Crystal  Theory  Remark  Electron barrier [eV]
1L-MoSSe (Se side down) contacted by PtTe  ML-r2SCAN+rVV10 with HSE06 band edges  this method failed a lab check  1.17